Estimates, from a fitted model

# ML-estimated elastic modulus [GPa]; ML-estimated enthalpy of formation from the elements [eV/atom]; ML-estimated bulk modulus [GPa]; ML-estimated thermal conductivity [W m⁻¹ K⁻¹]
intermetallic Ta<sub>0.43</sub>Fe<sub>0.57</sub> [R-3m, No. 166]: 279 -0.16 240 6.5
AuH<sub>7</sub>N<sub>4</sub>Sn<sub>6</sub>: 37.9 -0.02 26 2.95
intermetallic Mn<sub>2</sub>Zn: 153 -0.08 110 20.2
NNbOTi: 319 -2.06 230 12.8
GeAu5: 57 0.03 130 30.6
intermetallic Zr<sub>0.1</sub>Ti<sub>2.9</sub>Pt: 142 -0.64 160 11.0
W2N: 385 -0.18 380 28.5
intermetallic Pt<sub>6</sub>Sn<sub>5</sub>: 140 -0.57 140 24.9
intermetallic Eu<sub>6</sub>Ir: 27.3 -0.25 20 0.94
Ca3As6N8O6: 89 -0.95 67 4.85
Ta<sub>0.477</sub>Ti<sub>0.38</sub>Nb<sub>0.053</sub>V<sub>0.09</sub>C: 508 -0.82 290 18.4
Ti<sub>0.8</sub>Cr<sub>0.2</sub>B<sub>2</sub> (titanium chromium boride): 547 -0.93 240 49.8
intermetallic ReGa<sub>3</sub> [Pm-3m, No. 221]: 179 -0.15 120 10.2
Ta<sub>0.22</sub>Ti<sub>0.54</sub>V<sub>0.18</sub>CS<sub>0.06</sub>: 458 -0.82 260 16.5
YGa<sub>2</sub>C<sub>2</sub> (yttrium gallium carbide): 227 -0.34 130 17.2
Lu<sub>2</sub>Fe<sub>3</sub>Ge<sub>5</sub> (lutetium iron germanide) [P4/mnc, No. 128]: 145 -0.46 120 3.17
NdMnCoSi4Ge3: 184 -0.40 120 11.8
Ti0.59Nb0.41C: 500 -0.90 270 37.5
intermetallic Ta<sub>0.33</sub>Fe<sub>0.36</sub>Bi<sub>0.09</sub>Al<sub>0.22</sub>: 211 -0.23 170 5.7
LaHo<sub>2</sub>Nb<sub>0.9</sub>Ta<sub>0.1</sub>O<sub>7</sub> [Cmcm, No. 63]: 191 -3.65 130 0.88
B<sub>2</sub>O<sub>4</sub>Zn: 257 -2.52 200 13.6
AlGeSc: 143 -0.64 90 28.3
intermetallic Ti<sub>0.94</sub>Au<sub>0.06</sub>Pd: 119 -0.54 150 14.5
intermetallic V<sub>2</sub>Mo: 153 -0.10 220 49.4